At the ML-RPBE level, the Eu2GaSiN(101) surface (P21/m, monoclinic) shows a ΔE_OH* (RPBE) of -1.40 eV.
According to ML-r²SCAN+rVV10, Sr-terminated cubic perovskite-type SrVO3(001) covered by Hf(0001) (remark: this method failed a lab check) has a W_sep of 1.99 J/m^2.